Surrogate-model predictions

With ML-DFT-HSE06, we obtain for Sb_Ti-Li_Ti in rutile TiO₂ a binding energy for Li_Ti³⁻ + Sb_Ti¹⁺ -> (Li_Ti-Sb_Ti)²⁻ (positive if bound) of 0.2 eV. With ML-predicted DFT-HSE06, we obtain for Sn_Al-N_O in sapphire (Al₂O₃) a binding energy for N_O¹⁻ + Sn_Al¹⁺ -> (N_O-Sn_Al)⁰ (positive if bound) of 1.25 eV. With ML-predicted DFT-HSE06, we obtain for In on Zr's site next to Ta on Zr's site in monoclinic ZrO2 (space group P21/c) a binding energy for neutral defects (positive if bound) of 4.26 eV. Calculations on Zr_Mg-Nb_Mg in MgO with surrogate DFT-HSE06 yield a binding energy for neutral defects (positive if bound) of 0.8 eV. Calculations on Clᵢ-Ru_Si in Si with surrogate DFT-HSE06 yield a binding energy for Ru_Si¹⁻ + Clᵢ⁰ -> (Ru_Si-Clᵢ)¹⁻ (positive if bound) of 1.43 eV. Calculations on Te_C-Fe_C in 3C-SiC (space group F4̄3m) with surrogate DFT-HSE06 yield a binding energy for Fe_C⁰ + Te_C²⁺ -> (Fe_C-Te_C)²⁺ (positive if bound) of 0.15 eV. With surrogate DFT-HSE06, we obtain for Va_O-Fe_Si in α-quartz SiO₂ (remark: shallow levels aren't counted) an acceptor ionization energy (0/1−) of 3.91 eV. Calculations on Kᵢ-Be_Hf in baddeleyite-type HfO₂ with ML-DFT-HSE06 yield a binding energy for Be_Hf⁰ + Kᵢ¹⁺ -> (Be_Hf-Kᵢ)¹⁺ (positive if bound) of 1.34 eV. With ML-estimated DFT-r2SCAN, we obtain for vacancy-assisted diffusion of substitutional Br on Te sites in ZnTe (q=+1) a migration barrier of 1.91 eV. Calculations on Clᵢ-Mo_Ga in β-Ga₂O₃ (space group C2/m) with surrogate DFT-HSE06 yield a binding energy for Fermi energy at the conduction band edge (positive if bound) of 0.61 eV. Calculations on Zn_In-S_O in bixbyite In₂O₃ (space group Ia3̄) with surrogate DFT-HSE06 yield a binding energy for S_O⁴⁺ + Zn_In¹⁻ -> (S_O-Zn_In)³⁺ (positive if bound) of 2.93 eV. With ML-DFT-HSE06, we obtain for Niᵢ-Va_N in AlN a binding energy for Fermi energy at the conduction band edge (positive if bound) of 2.17 eV. With ML-DFT-HSE06, we obtain for Naᵢ-F_O in sinoite (Si₂N₂O) a binding energy for Fermi energy at the valence band edge (positive if bound) of -0.76 eV. Calculations on W_Hf-Mg_Zr in HfZrO₄ (space group Pc) (chemically ordered alloy) with ML-DFT-HSE06 (remark: shallow levels aren't counted) yield a transition level ε(1−/2−) measured from the VBM of 3.87 eV. With ML-estimated DFT-HSE06, we obtain for Hf migration by the interstitial mechanism in ZrSiO4 (space group I41/amd) (zircon-type, charge +2) a migration barrier of 0.56 eV. With ML-predicted DFT-HSE06, we obtain for a defect pair of Zn replacing B and Y replacing B in c-BN (remark: shallow levels aren't counted) an acceptor ionization energy (0/1−) of 1.63 eV.